formula; functional; remark; threshold voltage shift ΔVth [V]
amorphous SiO2/HfO2 interface modified by an oxide layer of 50 at.% Nb and 50 at.% Tl on a cation basis; ML-DFT (r2SCAN); "a learned potential made the glass; this method failed a lab check; the HfO2 is largely crystalline"; -0.64
amorphous SiO2/HfO2 interface modified by an oxide layer of 75 at.% V and 25 at.% In on a cation basis; ML-DFT (r2SCAN); "a learned potential made the glass; this method failed a lab check; the HfO2 is largely crystalline"; -0.18
stack with Tb oxide between amorphous SiO2 and amorphous HfO2 at a coverage of 10.9×10¹⁴ cations/cm²; ML-DFT (r2SCAN); "a learned potential made the glass; this method failed a lab check; the HfO2 is largely crystalline"; -0.41
amorphous SiO2/HfO2 with an oxide layer of 50% La and 50% Ta, at 10.9×10¹⁴ cations/cm²; ML-DFT (r2SCAN); "a learned potential made the glass; this method failed a lab check; the HfO2 is largely crystalline"; -0.36
amorphous SiO2/HfO2 with an oxide layer of 50% Sc and 50% Zr; ML-DFT (r2SCAN); "a learned potential made the glass; this method failed a lab check; the HfO2 is largely crystalline"; -0.09
amorphous SiO2/HfO2 with an oxide layer of 50% In and 50% Rb; ML-DFT (r2SCAN); "a learned potential made the glass; this method failed a lab check; the HfO2 is largely crystalline"; -1.20
amorphous SiO2/HfO2 interface modified by an oxide layer of 50 at.% B and 50 at.% Ba on a cation basis; ML-DFT (r2SCAN); "a learned potential made the glass; this method failed a lab check; the HfO2 is largely crystalline"; -0.97
amorphous SiO2/HfO2 interface modified by an oxide layer of 50 at.% Th and 50 at.% Yb on a cation basis; ML-DFT (r2SCAN); "a learned potential made the glass; this method failed a lab check; the HfO2 is largely crystalline"; -0.30
amorphous SiO2/HfO2 interface modified by an oxide layer of 75 at.% Ti and 25 at.% Zr on a cation basis; ML-DFT (r2SCAN); "a learned potential made the glass; this method failed a lab check; the HfO2 is largely crystalline"; -0.07
amorphous SiO2/HfO2 interface modified by an oxide layer of 75 at.% Pb and 25 at.% Ba on a cation basis; ML-DFT (r2SCAN); "a learned potential made the glass; this method failed a lab check; the HfO2 is largely crystalline"; -1.11
amorphous SiO2–HfO2 dielectric stack incorporating an interlayer of niobium oxide; ML-DFT (r2SCAN); "a learned potential made the glass; this method failed a lab check; the HfO2 is largely crystalline"; -0.24
amorphous SiO2/HfO2 interface modified by an oxide layer of 50 at.% P and 50 at.% Zr on a cation basis; ML-DFT (r2SCAN); "a learned potential made the glass; this method failed a lab check; the HfO2 is largely crystalline"; -0.29
amorphous SiO2/HfO2 interface modified by an oxide layer of 75 at.% Ho and 25 at.% Tc on a cation basis; ML-DFT (r2SCAN); "a learned potential made the glass; this method failed a lab check; the HfO2 is largely crystalline"; -0.30
amorphous SiO2/HfO2 interface modified by an oxide layer of 75 at.% Dy and 25 at.% In on a cation basis; ML-DFT (r2SCAN); "a learned potential made the glass; this method failed a lab check; the HfO2 is largely crystalline"; -0.32
stack with Ce oxide between amorphous SiO2 and amorphous HfO2 at a coverage of 3.6×10¹⁴ cations/cm²; ML-DFT (r2SCAN); "a learned potential made the glass; this method failed a lab check; the HfO2 is largely crystalline"; -0.49
amorphous SiO2/HfO2 interface modified by an oxide layer of 75 at.% Sn and 25 at.% Ba on a cation basis; ML-DFT (r2SCAN); "a learned potential made the glass; this method failed a lab check; the HfO2 is largely crystalline"; -0.44
amorphous SiO2/HfO2 interface modified by an oxide layer of 75 at.% Sc and 25 at.% Ge on a cation basis; ML-DFT (r2SCAN); "a learned potential made the glass; this method failed a lab check; the HfO2 is largely crystalline"; -0.12
amorphous SiO2/HfO2 with an oxide layer of 75% Ta and 25% Ag; ML-DFT (r2SCAN); "a learned potential made the glass; this method failed a lab check; the HfO2 is largely crystalline"; -0.50
amorphous SiO2/HfO2 interface modified by an oxide layer of 75 at.% Ta and 25 at.% Ra on a cation basis; ML-DFT (r2SCAN); "a learned potential made the glass; this method failed a lab check; the HfO2 is largely crystalline"; -0.56
amorphous SiO2–HfO2 dielectric stack whose Al–Tm–O interlayer contains 10.9×10¹⁴ cations per square centimetre (50% Al and 50% Tm); ML-DFT (r2SCAN); "a learned potential made the glass; this method failed a lab check; the HfO2 is largely crystalline"; -0.09
amorphous SiO2/HfO2 with an oxide layer of 75% Ge and 25% Ga; ML-DFT (r2SCAN); "a learned potential made the glass; this method failed a lab check; the HfO2 is largely crystalline"; -0.01
amorphous SiO2/HfO2 interface modified by an oxide layer of 75 at.% Na and 25 at.% Lu on a cation basis; ML-DFT (r2SCAN); "a learned potential made the glass; this method failed a lab check; the HfO2 is largely crystalline"; -1.34
amorphous SiO2/HfO2 interface modified by an oxide layer of 75 at.% V and 25 at.% Ra on a cation basis; ML-DFT (r2SCAN); "a learned potential made the glass; this method failed a lab check; the HfO2 is largely crystalline"; -0.60
amorphous SiO2/HfO2 interface modified by an oxide layer of 50 at.% Ga and 50 at.% P on a cation basis; ML-DFT (r2SCAN); "a learned potential made the glass; this method failed a lab check; the HfO2 is largely crystalline"; -0.16